Values estimated by a neural network for possibly hypothetical materials.

monoclinic Er4Mg3Si2 [P2/m, monoclinic] by ML-r2SCAN → bulk modulus 55 GPa